A Cd vacancy defect in CdCu$_{2}$SiS$_{4}$ in Pc, no. 7 was studied in ML-HSE06 hybrid DFT (remark: further charges may be stable), where its ε(0/1-) − E$_{v}$ equals 0.18 eV. Cs2CuCr2O8·2H2O in P-1 was studied in ML-HSE06 hybrid DFT, where its predicted E$_{gap}$ equals 3.80 eV.